Estimates, from a fitted model

Columns: ML-estimated Debye temperature [K]; ML-estimated shear modulus [gigapascals]
Ta₀.₈W₀.₂Se₂ = 202 28.6
Ba₂Cl₁₅CoSc₃ = 231 13.7
Zr₃Pd₀.₂₄Ga₀.₇₆ = 265 47.5
La3Pd4Ge3.2In0.8 = 243 34.2
C₅Ru₁₂ (R3, No. 146) = 447 113
Ir₁.₃₆Ru₀.₆₄ = 457 219
CInNZr₃ = 442 99
Lu0.98Sn0.02 (P63/mmc) = 182 28.9
Ce₂MgS₂ = 272 35.7
As₂Mo₂Sr = 257 37.1
Pb0.8Sn0.2Se0.9Te0.1 = 182 25.2
HoN₂Ni = 410 92
PPt₅Sn = 209 48.3
Rh₃ScSi₂ = 460 101
Se2Br = 141 7.6
AlNi0.95Ru0.05 = 496 76
Mo₅P₀.₈B₂.₂ = 496 138
Cr₆Ge₆Sc = 499 90
Ni₂Si₂Sr = 360 51
P₂Pd₂Zr = 292 49.3
CSiW₂Y (Cmcm, No. 63) = 369 100
Fe₀.₅₁Co₀.₃₄V₂Se₄ (C2/m, No. 12) = 271 36.5
DyRh2Ge = 308 62
LaB₂Rh₂C₀.₉₆N₀.₀₄ (I4/mmm, No. 139) = 384 61
Na₀.₅₈Al₀.₉₈Si₁.₄₂Ga₀.₀₁₄ = 407 25.9
B₂LaNi₂ = 379 60
InMg₂ = 230 13.3
Ti2AuO = 325 68
AgBaGdSe₃ = 206 25.5
N₂O₁₅Pd₁₅W₃ = 265 37.7
Cr₀.₇₁Ru₀.₂₉ = 481 97
Er₀.₉₁Dy₀.₀₉Ni₀.₉₆Sb = 314 59